Wherever a method is named below, the value is a machine-learned estimate of what it would give, not a calculation or measurement. Some random noise has been added.

The relaxed interfacial work of separation obtained with ML-predicted r2SCAN+rVV10 for CuAu(101) on YOF(0001) (rhombohedral oxyfluoride structure) with Al impurities at 2.4e14 cm⁻² where the two meet (remark: this method failed a lab check: a work of adhesion's change between two substrates) is 0.72 J/m².
For a layer of Al(111) on a substrate of N-ended antiperovskite-type Ti3AlN(001) with 8.9 atoms of C per square nanometre sandwiched between them (remark: this method has passed no lab check, and failed one on pairs that react), the film-substrate work of separation (including relaxation, with the impurity remaining on the surface where it is more stable) expected from ML-predicted r2SCAN+rVV10 is 1.5 J/m2.
If you need the neutral-pair binding energy (positive when the pair is more stable than its separate neutral parts) for P occupying one O site and the S_i defect side by side in rutile TiO2, ML-predicted HSE06 gives 2.45 eV.
In the ML-predicted HSE06 description of the Ni-on-Si substitution and one H atom in an interstitial position side by side in silicon, the binding energy (drop in energy from two distant neutral defects to one neutral pair) is 2.3 eV.
At the ML-predicted r2SCAN+rVV10 level, the work of separation (relaxed separated slabs minus the joined interface, per unit area, with the impurity on its preferred side) for Al(111) bonded to MgF2(110) (rutile structure) with Cl at an areal density of 2.5 nm^-2 in between (remark: this method failed a lab check: a work of adhesion's change between two substrates) is about 0.5 J/m2.
Evaluating the interface segregation energy (referenced to the dopant inside the semiconductor, negative if the best interface site attracts it) for an interstitial Cr atom at the junction of Al (fcc) and Si(110) (remark: an idealized interface) with ML-predicted r2SCAN gives about -1.65 eV.
As for the vanadium interstitial added to a monovacancy with three Te substituted in its first shell in silicon (remark: all defects neutral), the interstitial trapping energy with ML-predicted HSE06 comes out at 1.2 eV.
If ML-predicted HSE06 is used for the Al-on-Te substitution and an extra Ni atom on the monolayer in adjacent positions in the monolayer MoTe2 lattice (remark: all defects neutral), the resulting pair binding energy is 1.6 eV.
The ML-predicted HSE06 value of the incremental binding energy (separate cluster and interstitial minus the combined complex, all neutral) for the complex formed when interstitial Cu joins a single NV defect in Si is 3.7 eV.
For a vacant site bordered by one C and two Si in substitutional positions in Ge (Fd-3m) (remark: all defects neutral), the total cluster binding energy expected from ML-predicted HSE06 is -0.46 eV.
Note on the 1NN complex of H on the S sublattice with the Mn_Mo substitutional defect in monolayer MoS2: defect binding energy (pair and separate parts all uncharged, positive means bound) with ML-predicted HSE06 is about 1.3 eV.
According to ML-predicted r2SCAN, the relaxed work of separation for the Cr(110)-on-N-ended TaN(0001) (tungsten carbide structure) interface carrying a sheet density of 4.0e14 Cr atoms per cm² (remark: not checked against measurements) equals about 3.4 J/m².
For S on a host lattice site in the interfacial region of Zr2Si/Ge(111) (remark: an idealized interface), the ML-predicted r2SCAN interface segregation energy (lowest-energy interface site minus semiconductor bulk site) is about -3.7 eV.
In the ML-predicted r2SCAN description of a substitutional B atom placed at the Rh2Ge-on-Si(001) interface (remark: an idealized interface), the segregation energy (minimum dopant energy over interface sites minus its energy within the semiconductor) is about -0.2 eV.
Property: association energy (energy released on pairing, with all species neutral); system: the Ag_i defect and one Sr atom in place of a host Ge atom on neighbouring sites in germanium; ML-predicted HSE06 value: 2.5 eV.
In the case of Ag(111) bonded to rock salt-type SrO(001) with 1.1e15 atoms/cm² of Cl in between (remark: not checked against measurements), the relaxed work of separation from ML-predicted r2SCAN is 0.8 J/m².
The entry for Co at an interstitial site attached to the dopant-decorated vacancy InV in Si (Fd-3m) (remark: all defects neutral) records the ML-predicted HSE06 stepwise interstitial binding energy as 2.9 eV.
